Estimated by a model fitted to DFT

| Crystal | Functional | Remark | Work of separation [J/m²] |
|---|---|---|---|
| CaAg(010)/RbHoSe₂(112̄0) | surrogate r2SCAN+rVV10 | this method failed a lab check: work of separation | 1 |
| Fm-3m InTe(100) on P-6m2 MoP(0001) | surrogate r2SCAN+rVV10 | - | 2.9 |
| La(111) on Pd2Si(0001) (Fe2P structure) | surrogate r2SCAN+rVV10 | this method has passed no lab check, and failed one on pairs that react | 3.1 |
| t-ZrO₂(001)/zinc-blende boron nitride (110) | surrogate r2SCAN+rVV10 | - | 2.8 |
| tetrairon nitride (100)/indium arsenide (100) | surrogate r2SCAN+rVV10 | this method failed a lab check: work of separation | 2.8 |
| niobium arsenide (001)/aluminum carbide (0001) | surrogate r2SCAN+rVV10 | this method failed a lab check: work of separation | 2.4 |
| Pd₃Sn(100)/Sr₂ZnN₂(001) | surrogate r2SCAN+rVV10 | this method failed a lab check: work of separation | 1.5 |
| β-Co(100)/calcium titanate (010) | surrogate r2SCAN+rVV10 | this method failed a lab check: work of separation | 1.8 |